Estimates for ideal, clean interfaces

Within surrogate r²SCAN+rVV10, the Al (001)/V-terminated A15-type V3Si (001) interface (remark: this method has passed no lab check, and failed one on pairs that react) is found to have a work of separation of 3.6 J/m².

Within surrogate r²SCAN+rVV10, P-6m2 WC(10-11) on I4/mmm Y2BiO2(001) is found to have a work of separation of 2.79 J/m².

Within surrogate r²SCAN+rVV10, orthorhombic Sr2Si (100) deposited on rhombohedral KLaTe2 (10-14) is found to have a work of separation of 0.68 J/m².

Within surrogate r²SCAN+rVV10, monoclinic Ta2Te3 (20-1) deposited on tetragonal HfO2 (100) (remark: this method failed a lab check: work of separation) is found to have a work of separation of 0.4 J/m².

Within surrogate r²SCAN+rVV10, hexagonal TiB2 (10-12) deposited on rhombohedral Bi2Se3 (0001) (remark: this method failed a lab check: work of separation) is found to have a work of separation of 1.89 J/m².

Im-3m Mo(110) on P-3m1 Sb2Te(0001) was studied in surrogate r²SCAN+rVV10, where its work of separation equals 2.06 J/m².

cubic YbHg (110) deposited on tetragonal ZrH2 (101) was studied in surrogate r²SCAN+rVV10, where its work of separation equals 1.77 J/m².

I4/mcm Pt3Ge(112) on Fd-3m MgAl2O4(110) was studied in surrogate r²SCAN+rVV10 (remark: this method failed a lab check: work of separation), where its work of separation equals 1.28 J/m².

Within surrogate r²SCAN+rVV10, P63/mmc Ti3SiC2(0001) on I41md NbAs(101) is found to have a work of separation of 3.71 J/m².

hexagonal TiB2 (10-12) deposited on tetragonal AgGaSe2 (101) was studied in surrogate r²SCAN+rVV10 (remark: this method failed a lab check: work of separation), where its work of separation equals 2.54 J/m².

C40 NbGe2 (10-11) deposited on hexagonal LaSeF (0001) was studied in surrogate r²SCAN+rVV10 (remark: this method failed a lab check: work of separation), where its work of separation equals 0.83 J/m².

Within surrogate r²SCAN+rVV10, fcc Pb (100) deposited on CsCl-type TmTl (100) is found to have a work of separation of 1.86 J/m².